{"formula": "Be2SrP2", "sg": "P-3m1", "case": "T = 300 K", "xc": "ML-r²SCAN+rVV10", "frequency below which heat is carried (90%) [cm-1]": 219}
{"formula": "K2CaSe2", "sg": "Ibam", "case": "at 300 K", "xc": "ML-r²SCAN+rVV10", "frequency below which heat is carried (90%) [cm-1]": 143}
{"formula": "WCdBa2O6", "sg": "Fm-3m", "case": "T = 300 K", "xc": "ML-r²SCAN", "frequency below which heat is carried (90%) [cm-1]": 305}
{"formula": "Bi5AgTe4Se4", "sg": "F-43m", "case": "T = 300 K", "xc": "ML-r²SCAN+rVV10", "frequency below which heat is carried (90%) [cm-1]": 64.0}
{"formula": "Al2CaTe4", "sg": "I-4", "case": "T = 300 K", "xc": "ML-r²SCAN+rVV10", "frequency below which heat is carried (90%) [cm-1]": 116}
{"formula": "BaZr4As6O24", "sg": "R-3", "case": "T = 300 K", "xc": "ML-r²SCAN", "frequency below which heat is carried (90%) [cm-1]": 290}
{"formula": "LiP4Ru5PtO22", "sg": "P2_12_12_1", "case": "T = 300 K", "xc": "ML-r²SCAN", "frequency below which heat is carried (90%) [cm-1]": 129}
{"formula": "NaKCsBrO", "sg": "P4/mmm", "case": "T = 300 K", "xc": "ML-r²SCAN", "frequency below which heat is carried (90%) [cm-1]": 232}